# Surrogate-model predictions for real and hypothetical materials

compound, space group, theory, cohesive energy of the solid [eV per atom]
Ca4SrZn5, I4/m, ML-DFT (r2SCAN), 1.95
RbAlBi2Sb2, Pnma, ML-DFT (r2SCAN), 2.61
Cs2KBiTe3S, P1, ML-r2SCAN+rVV10, 2.82
CoNiCuTa, F-43m, ML-DFT (r2SCAN), 5.45
Nb7V, I4/mmm, ML-DFT (r2SCAN), 6.21
Ti2MnGa2Fe2Pd, F-43m, ML-DFT (r2SCAN), 4.28
La3Pt4Al7, C2/m, ML-DFT (r2SCAN), 5.29
Y2Cu7Fe3, P2/m, ML-DFT (r2SCAN), 4.25
Mn2RuAl, P1, ML-DFT (r2SCAN), 4.40
Ca3SAs3, P2_13, ML-DFT (r2SCAN), 3.88
MgZn2, C2/m, ML-DFT (r2SCAN), 1.67
O2V4C3Te3, C2/c, ML-DFT (r2SCAN), 5.35
CsRbCdH4, Cmcm, ML-DFT (r2SCAN), 1.87
AuMoS2, P-3, ML-r2SCAN+rVV10, 4.61
CaY2Cr3Te8, P-4m2, ML-r2SCAN+rVV10, 3.95
CsRb5Sr5Nb2Te3O10, P1, ML-r2SCAN+rVV10, 4.87